# Approximate values from a learned model for materials that may not exist

Y2MgSn3 intermetallic (space group P4/mmm, tetragonal) by ML-r2SCAN → plasma energy 5.11 eV